Estimated by a model fitted to DFT

| Formula | Functional | Remark | Work of separation [J/m²] |
|---|---|---|---|
| Ag3Sn(100) deposited on ZrSe2(0001) | ML-predicted r2SCAN+rVV10 | this method failed a lab check: work of separation | 0.58 |
| Ta(110)–In2O3(11−20) (corundum type) interface | ML-predicted r2SCAN+rVV10 | this method failed a lab check: a work of adhesion's change between two substrates | 3.81 |
| monoclinic MoO2(10-1) deposited on Li2O(111) | ML-predicted r2SCAN+rVV10 | this method failed a lab check: work of separation | 0.58 |
| LaZn5(0001) deposited on Bi(0001) | ML-predicted r2SCAN+rVV10 | - | 0.91 |
| Fd-3m HfW2(111) on P63/mmc Nb4AlC3(0001) | ML-predicted r2SCAN+rVV10 | - | 6.09 |
| FeNi(100) deposited on CaO(100) | ML-predicted r2SCAN+rVV10 | this method failed a lab check: work of separation | 1.18 |
| Cmcm NiB(010) on C2/m CuAl(001) | ML-predicted r2SCAN+rVV10 | - | 3.6 |
| I41/amd Mo2N(101) on Fm-3m SrSe(100) | ML-predicted r2SCAN+rVV10 | this method failed a lab check: work of separation | 1.61 |
| P6/mmm TaB2(10-11) on P-3m1 Ag2F(10-10) | ML-predicted r2SCAN+rVV10 | - | 1.94 |
| CaTi2O4(001) deposited on ZnSb2O6(100) | ML-predicted r2SCAN+rVV10 | this method failed a lab check: work of separation | 3.16 |
| CoAl(100) deposited on MnPt(101) | ML-predicted r2SCAN+rVV10 | - | 4.69 |
| Gd2BiO2(001) deposited on Ca3PN(110) | ML-predicted r2SCAN+rVV10 | this method failed a lab check: work of separation | 1.63 |
| PdGa(110) deposited on YbPd(110) | ML-predicted r2SCAN+rVV10 | - | 2.89 |
| Cr3C2(001) deposited on SrS2(001) | ML-predicted r2SCAN+rVV10 | this method failed a lab check: work of separation | 3.12 |
| Cc Cu2SiS3(010) on Fm-3m SrS(100) | ML-predicted r2SCAN+rVV10 | - | 0.48 |
| Pt(001) on ZnO(11−20) (wurtzite structure) | ML-predicted r2SCAN+rVV10 | this method failed a lab check: a work of adhesion's change between two substrates | 1.65 |
| YSi(010) deposited on Hf5Te4(110) | ML-predicted r2SCAN+rVV10 | - | 1.21 |
| cubic GeTe(100) deposited on Ba2MgWO6(100) | ML-predicted r2SCAN+rVV10 | - | 0.95 |
| Bi(0001) on Ti-ended Ti3AlC2(0001) (312 MAX structure) | ML-predicted r2SCAN+rVV10 | this method has passed no lab check, and failed one on pairs that react | 2.17 |
| ThRh3(111) deposited on B13C2(01-12) | ML-predicted r2SCAN+rVV10 | - | 4.43 |
| Ca3AsN(100) deposited on SiO2(100) [P4_12_12] | ML-predicted r2SCAN+rVV10 | - | 3.23 |
| CrO2(100) deposited on KBr(100) | ML-predicted r2SCAN+rVV10 | this method failed a lab check: work of separation | 0.45 |
| P-3m1 La2O2S(0001) on Pbam Pb3O4(110) | ML-predicted r2SCAN+rVV10 | - | 0.53 |
| Ni2Si(001) deposited on AlN(11-20) | ML-predicted r2SCAN+rVV10 | this method failed a lab check: work of separation | 2.18 |
| In(101)–Si-terminated A15-structured V3Si(111) interface | ML-predicted r2SCAN+rVV10 | this method has passed no lab check, and failed one on pairs that react | 2.2 |
| Ce(001)–matlockite-structured BiOCl(001) interface | ML-predicted r2SCAN+rVV10 | this method failed a lab check: a work of adhesion's change between two substrates | 1.08 |
| WC(10-10) deposited on In(001) | ML-predicted r2SCAN+rVV10 | - | 2.07 |
| R-3m NaLuS2(10-14) on Pnma SrHfO3(001) | ML-predicted r2SCAN+rVV10 | - | 0.94 |
| Au(100) deposited on Ta(110) | ML-predicted r2SCAN+rVV10 | - | 4.25 |
| PtF4(010) deposited on Mg2PN3(100) | ML-predicted r2SCAN+rVV10 | - | 2.04 |
| Ag(111)–HfO2(−111) (baddeleyite type) interface | ML-predicted r2SCAN+rVV10 | this method failed a lab check: a work of adhesion's change between two substrates | 0.76 |
| CdAs2O6(10-12) deposited on InBr(110) | ML-predicted r2SCAN+rVV10 | - | 0.68 |